Machine-learning estimates, not calculations

{"compound": "ferroelectric orthorhombic HfO2", "system": "tantalum-beryllium pair (Ta_Hf–Be_Hf)", "method": "estimated HSE", "remark": "shallow levels aren't counted", "(5-/3-) defect level above the top of the valence band [eV]": 5.53}
{"compound": "3C-SiC", "space_group": "#216", "system": "interstitial vanadium atom paired with a boron dopant on a silicon site", "method": "surrogate HSE", "E_bind (energy cost of separating the pair) for neutral pair from neutral constituents [eV]": 3.47}